Calculated results with some random noise added

polar orthorhombic HfO2, N_O-V_O pair by approximate HSE06 (remark: the host may rearrange around N_O–v_O(+7); N_O–v_O(+7) may not be converged; N_O–v_O(+6) may not be converged; a level of N_O–v_O may be missing) => +7/+6 thermodynamic level (from VBM) 0.68 eV
α-quartz SiO2, nearest-neighbour configuration of Hf substituting for Si and S at a site normally held by O by approximate HSE06 (remark: Hf_Si–S_O(+3) may not be converged; the host may rearrange around Hf_Si–S_O(+2)) => ε(+3/+2) above the valence band maximum 0.55 eV
4H-SiC, interstitial C and interstitial O side by side by approximate HSE06 => ε(0/-1) referenced to the valence band edge 2.47 eV
bixbyite In2O3 (space group Ia-3), nearest-neighbor pair of a vacant oxygen site and a vacant indium site by approximate HSE06 (remark: the host may rearrange around v_In–v_O(+3); the host may rearrange around v_In–v_O(+2)) => thermodynamic +3/+2 level above the valence band -0.11 eV
2H-MoS2, vacancy on the Mo site by approximate HSE06 (remark: v_Mo(-3) may not be converged) => ε(-2/-3) referenced to the valence band edge 1.54 eV
wurtzite AlN (space group P63mc), O_N-N_i pair by approximate HSE06 (remark: O_N–N_i(-2) has rearranged away from the named sites) => position of the 0/-2 level above the VBM 2.94 eV
monoclinic ZrO2 (space group P21/c), V_O-H_i complex by approximate HSE06 (remark: the atom fills the vacancy) => transition level above valence band (+3/+1) 2.35 eV
cubic BAs, carbon substituting for arsenic paired with a V_As vacancy by approximate HSE06 (remark: C_As–v_As(0) can rearrange into a lower defect; C_As–v_As(-1) can rearrange into a lower defect) => (0/-1) level measured from the valence band maximum 1.13 eV